These calculated values have been blurred a little, so none is exact

1. polar orthorhombic HfO2, Mg occupying one Hf site paired with an empty O lattice site at nearest-neighbour distance: approximate HSE06 pair binding energy (Mg_Hf(-2) + v_O(+1) → Mg_Hf–v_O(-1)) 0.75 eV
2. 4H-SiC, Si_C substitution next to an O atom at an interstitial site: approximate HSE06 binding energy (positive if they attract) (Si_C(0) + O_i(-2) → Si_C–O_i(-2)) -0.02 eV
3. wurtzite GaN [P63mc], one As atom in place of a host N atom and Mn on the Ga sublattice on neighbouring sites: approximate HSE06 binding energy evaluated at the valence band's top 0.49 eV